ML-r2SCAN+rVV10 predicts that Pb2PoTe (I41/amd) has an average electron effective mass of 0.135 m0.
ML-r2SCAN+rVV10 predicts that NH4Au(OCN)2 (#15) has an average electron effective mass of 0.72 m0.
ML-r2SCAN+U+rVV10 gives CoYCsCl6 (#5) an average electron effective mass of 36 m0.
ML-r2SCAN predicts that Cd4LiCs3F12 (#8) has an average electron effective mass of 0.51 m0.
ML-r2SCAN+rVV10 predicts that BeTeHBrCl2 (#162) has an average electron effective mass of 0.70 m0.
ML-r2SCAN gives Ba3Ta4O12F2 (R-3m) an average electron effective mass of 1.03 m0.
ML-r2SCAN predicts that Bi8Se3S12O (#11) has an average electron effective mass of 0.43 m0.
ML-r2SCAN predicts that Na2IrH5 (Pnma) has an average electron effective mass of 0.76 m0.
ML-r2SCAN gives Ta2CaCs2O7 (#139) an average electron effective mass of 0.49 m0.
ML-r2SCAN+rVV10 predicts that Hf5Rb2K2O12 (#147) has an average electron effective mass of 1.24 m0.
ML-r2SCAN predicts that Ti2CuSbO6 (#157) has an average electron effective mass of 2.60 m0.
ML-r2SCAN predicts that ZrMg8Hf5Ca4N16 (#14) has an average electron effective mass of 0.53 m0.